Estimates, from a fitted model

Columns: ML-estimated rigidity modulus [GPa]; ML-estimated formation enthalpy [eV/atom]; ML-estimated thermal conductivity [W/(cm K)]
CaEr2Al2O7 = 110 -3.69 0.0299
strontium phosphide = 21 -1.20 0.0177
PrGaBi4S4O5 = 34 -1.42 0.0103
Ti2.95Ta0.05Al1.1C1.8 = 120 -0.81 0.312
HgCo2Sb2S = 52 -0.26 0.0258
P4O = 18 -0.51 0.073
NaMgAs3O9 (I-43d) = 38 -1.82 0.0294
SrGd2Fe2O7 = 73 -2.90 0.0347